# Estimates from a network trained on simulations for materials that may not exist

Compound; Functional; Remark; Result
melt-quenched amorphous As0.3Ge0.27Te0.24Se0.19; ML-r²SCAN+D3; a learned potential made the glass; predicted Eg excluding tail states 1.17 eV
melt-quenched amorphous tantalum silicon aluminum oxynitride (Ta0.5Si0.28Al0.22O1.427N0.476); ML-HSE06 hybrid DFT; a learned potential made the glass; predicted band gap Eg including band-tail states 3.54 eV
amorphous Sb25Si22Te43As10; ML-r²SCAN+D3; a learned potential made the glass; predicted Eg excluding tail states 1.15 eV
amorphous Y45Si42Mg13 oxynitride with 23% N; ML-HSE06 hybrid DFT; a learned potential made the glass; predicted band gap Eg including band-tail states 4.39 eV
amorphous Si42Ta40Al18 oxynitride with 12% N; ML-r2SCAN meta-GGA; a learned potential made the glass; predicted band gap Eg including band-tail states 3.03 eV
amorphous Ge31As19Se40Te10; ML-r²SCAN+D3; a learned potential made the glass; predicted Eg excluding tail states 1.34 eV
melt-quenched amorphous Te0.87Ge0.13; ML-HSE06 hybrid DFT; a learned potential made the glass; predicted Eg excluding tail states 1.19 eV
amorphous Si38Y29Al27Ti6 oxynitride with 30% N; ML-r2SCAN meta-GGA; a learned potential made the glass; predicted band gap Eg including band-tail states 2.71 eV
melt-quenched amorphous Te0.47Ga0.21Sb0.17Se0.15; ML-HSE06 hybrid DFT; a learned potential made the glass; predicted Eg excluding tail states 1.58 eV
melt-quenched amorphous S0.41Se0.39Ga0.13As0.07; ML-HSE06 hybrid DFT; a learned potential made the glass; predicted Eg excluding tail states 2.02 eV
amorphous S59Ge9Se32; ML-HSE06 hybrid DFT; a learned potential made the glass; predicted Eg excluding tail states 2.81 eV
amorphous S85Y15 oxide; ML-r2SCAN meta-GGA; a learned potential made the glass; predicted band gap Eg including band-tail states 4.28 eV
amorphous Sc55Si36Ta9 oxynitride with 34% N; ML-HSE06 hybrid DFT; a learned potential made the glass; predicted band gap Eg including band-tail states 3.95 eV
melt-quenched amorphous Al0.78Si0.12Y0.1O1.56; ML-r2SCAN meta-GGA; a learned potential made the glass; predicted band gap Eg including band-tail states 4.29 eV
melt-quenched amorphous S0.56As0.23Ge0.21; ML-HSE06 hybrid DFT; a learned potential made the glass; predicted Eg excluding tail states 2.68 eV
melt-quenched amorphous silicon lanthanum titanium oxynitride (Si0.67La0.28Ti0.05O1.029N0.554); ML-HSE06 hybrid DFT; a learned potential made the glass; predicted band gap Eg including band-tail states 3.74 eV
melt-quenched amorphous Se0.56As0.26Ge0.18; ML-r²SCAN+D3; a learned potential made the glass; predicted Eg excluding tail states 1.69 eV
amorphous Y56Sb38Ti6 oxynitride with 30% N; ML-HSE06 hybrid DFT; a learned potential made the glass; predicted band gap Eg including band-tail states 3.16 eV
melt-quenched amorphous S0.6As0.21Se0.11Sb0.08; ML-HSE06 hybrid DFT; a learned potential made the glass; predicted Eg excluding tail states 2.36 eV
amorphous Si91Ti9 oxynitride with 28% N; ML-r2SCAN meta-GGA; a learned potential made the glass; predicted band gap Eg including band-tail states 2.12 eV
melt-quenched amorphous silicon scandium aluminum lanthanum oxynitride (Si0.45Sc0.28Al0.22La0.05O0.881N0.563); ML-r2SCAN meta-GGA; a learned potential made the glass; predicted band gap Eg including band-tail states 3.06 eV
amorphous Mg56Si44 oxide; ML-HSE06 hybrid DFT; a learned potential made the glass; predicted band gap Eg including band-tail states 5.31 eV
amorphous La42Si39Al11Ti8 oxide; ML-HSE06 hybrid DFT; a learned potential made the glass; predicted band gap Eg including band-tail states 5.12 eV
a-SiO₂–SrO–MgO–La₂O₃ (52.1 mol% SiO₂, 25.5 mol% SrO, 16 mol% MgO, 6.4 mol% La₂O₃); ML-HSE06 hybrid DFT; a learned potential made the glass; predicted band gap Eg including band-tail states 5.54 eV